# Estimates from a network trained on simulations

crystal & space group & case & theory & remark & result \\
\hline
RhPb on a 6H-SiC(0001) substrate & - & - & ML-r2SCAN with HSE06 band edges & this method failed a lab check & n-type Schottky barrier height 1.09 eV \\
Sc2InS & R-3m & S and In on each other's sites, charge: 0 & ML-r2SCAN+rVV10 & - & energy cost of swapping two nearby atoms 2.29 eV \\
BaSrLa3Fe3CuPd & R3m & Pd and Ba on each other's sites, charge: 0 & ML-DFT-r2SCAN & - & energy cost of swapping two nearby atoms 2.28 eV \\
copper platinum oxide CuPtO₂ & Cmme & - & ML-DFT-HSE06 & - & estimated band gap 2.04 eV \\
CoSi₂(111) contact to 1L-GaTe & - & - & ML-r2SCAN+rVV10 & - & work per unit area to rigidly separate the interface 0.33 J/m² \\
chromium vanadium nitride CrVN₂ & P6̄m2 & neutral nitrogen vacancy, in the nitrogen-rich limit & ML-DFT-r2SCAN & - & formation energy E_f 1.79 eV \\
CHF₂KO₄S₂ (100) surface & P2₁/c & from the bulk band edges & ML-r2SCAN+rVV10 & - & E_vac − E_VBM 6.98 eV \\
K₂Pt(TeN)₄ & Pccn & - & ML-DFT-r2SCAN & - & conduction-band effective mass 0.50 m₀ \\
amorphous Si62Ge28Al10 oxide & - & - & ML-r2SCAN with HSE06's shift & a learned potential made the glass; this method failed a lab check & estimated Tauc gap 5.72 eV \\
Fm-3m Pt(111) on Fd-3m CoCr2Se4(100) & - & - & ML-r2SCAN+rVV10 with HSE06 band edges & this method failed a lab check & n-type Schottky barrier height 0.56 eV \\
Sc3Mn7B2 & R-3m & - & ML-DFT-r2SCAN & - & modulus of rigidity 79 GPa \\
Ba2CeMg2Fe4O14 & P-6m2 & - & ML-r2SCAN+U & - & modulus of rigidity 76 GPa \\
Mo3O7F2 & P-3m1 & - & ML-DFT-HSE06 & - & estimated band gap 0.00 eV \\
hafnium rhenium osmium nitride Hf₃ReOs₂N & Fd3̄m & - & ML-DFT-r2SCAN & - & modulus of rigidity 131 GPa \\
interface between AgMg(110) and Y₂SiO₅(001) & - & - & ML-r2SCAN+rVV10 with HSE06 band edges & - & n-type Schottky barrier height 2.36 eV \\
Ir(001) on ReB2(11−20) (rhenium diboride structure) & - & - & ML-r2SCAN+rVV10 & this method failed a lab check & interfacial work of separation 5.91 J/m² \\
yttrium tungsten silicide Y₂W₃Si₄ & Pnma & (011) surface plane & ML-DFT-r2SCAN & - & surface energy γ 1.95 J/m² \\
HfAl & Fm-3m & - & ML-r2SCAN, quasi-harmonic to first order & - & mean linear thermal expansion coefficient at 300 K from r2SCAN 8.4 ppm/°C \\
interface between Pb(111) and YTaO₄(1̄11) & - & - & ML-r2SCAN+rVV10 with HSE06 band edges & - & n-type Schottky barrier height 1.48 eV \\
glassy LaAlON (24.5 at.% La, 19.3 at.% Al, 37.1 at.% O and 19.1 at.% N) & - & - & ML-r2SCAN+rVV10 & a learned potential made the glass & formation energy per atom (E_form) -2.76 eV/atom \\
CoPdRu7Se3 & R-3m & - & ML-DFT-r2SCAN & - & Drude plasma energy ħΩ_p 3.25 eV \\
rubidium magnesium bromide Rb₂Mg₃Br₈ & C2/m & - & ML-r2SCAN+rVV10 & - & effective mass of a hole (m*h) 4.6 m₀ \\
barium strontium calcium sulfide Ba₂SrCaS₄ & P2/m & - & ML-r2SCAN and r2SCAN+rVV10 & - & total (electronic + ionic) dielectric constant 12.3 \\
titanium tantalum germanide Ti₂TaGe₂ & I4̄2d & (110) surface plane & an ML model of the study of adsorption in HSE06+D4 (starting from r2SCAN's structures) & - & adsorption energy ΔE_S calculated with HSE06+D4 -3.42 eV \\